Au1 Cs1 Te1 [Pmma], (001) surface plane; ML-r²SCAN; ionization potential 3.78 eV